# Approximate values from a learned model for known or invented materials (not simulated directly)

[ML-HSE06 on a learned potential's paths] BaZnSnSe₄ (I222), interstitial Ba (Baᵢ) diffusion, ion charge: 1, path: the easiest: migration energy = 0.73 eV
[ML-r2SCAN meta-GGA] CsUVO6 (P21) (remark: without LO-TO splitting): highest-frequency Γ mode without LO–TO splitting = 962 1/cm